Neither calculated nor measured, every value below is a machine-learned model's estimate of what the named method would find. Some random noise has been added.

The ML-predicted HSE06 hybrid DFT prediction for the association energy for neutral pair from neutral constituents (energy cost of separating the pair) of a nearest-neighbor H$_{\mathrm{Si}}$–Co$_{\mathrm{i}}$ pair in diamond cubic silicon is 3.26 eV.
With the ML-predicted r2SCAN meta-GGA functional, the solute segregation energy (energy with the dopant at its preferred interface site less that with it in the semiconductor) for a single hydrogen interstitial at the plane of contact between ZrGe$_{2}$ and Si(001) (remark: an idealized interface) works out to -1.3 eV.
Within ML-predicted HSE06 hybrid DFT, the binding energy (neutral pair from neutral constituents, positive = bound) for a complex of Pd on the In site and N on the P site in InP comes to about -0.1 eV.
The predicted solute segregation energy (energy with the dopant at its preferred interface site less that with it in the semiconductor) for an interstitial hafnium atom at an interface site in the ScSi (CrB type)/SiGe(110) stack (remark: an idealized interface), using ML-predicted r2SCAN meta-GGA, is -2.7 eV.
For reference, the ML-predicted r²SCAN+rVV10 relaxed adhesion energy (work per area to split the interface, minimized over which surface keeps the impurity) for an interface holding 0.57 ML of magnesium between CuPd(110) and YF$_{3}$(001) (remark: this method failed a lab check: a work of adhesion's change between two substrates) is about 1.1 J m-2.
System: substitutional antimony on the Si site where Ti$_{0.6}$Zn$_{0.4}$O$_{1.6}$ meets SiGe(001) (remark: an idealized interface; a learned potential made the glass); functional: ML-predicted r2SCAN meta-GGA; bulk-to-interface segregation energy: -0.49 eV.
System: an interface holding nitrogen at a dose of 4.6e14 cm^-2 between Cd(0001) and ReB$_{2}$(10$\bar{1}$0) (remark: this method has passed no lab check, and failed one on pairs that react); functional: ML-predicted r²SCAN+rVV10; interfacial work of separation (both surfaces relaxed, impurity retained by the one that binds it more strongly): 1.7 J m-2.
Question: For Mg on Ge's site next to Ru on Ge's site in diamond-cubic Ge (Fd-3m), what is the Eb (neutral pair from neutral constituents, positive = bound) in ML-predicted HSE06 hybrid DFT? Answer: about 1.2 eV.
We consider α-germanium containing one tungsten atom in an interstitial position attached to the dopant-decorated vacancy N4V, for which the ML-predicted HSE06 hybrid DFT capture energy (drop in energy on adding one neutral interstitial to the neutral cluster) is 3.0 eV.
Our ML-predicted r²SCAN+rVV10 estimate of the relaxed separation work (lower of the values for leaving the impurity on the film or on the substrate) for a film of Cu(001) on TiSi-ended Ti$_{5}$Si$_{3}$(0001) with hydrogen at 0.80 monolayer coverage at the interface (remark: this method has passed no lab check, and failed one on pairs that react) is 2.1 J m-2.
The ML-predicted r²SCAN+rVV10 result for the relaxed separation energy per unit area of the Zn(0001)/MoSi$_{2}$(110) interface after the addition of chlorine at 12.7 atoms per nm² (remark: this method has passed no lab check, and failed one on pairs that react) is about 1.5 J m-2.
We report the ML-predicted HSE06 hybrid DFT E_bind (positive = bound) for neutral pair from neutral constituents for a H–vacancy defect pair (H(O)–V(Al)) in rhombohedral LAO (No. 167) as 2.0 eV.
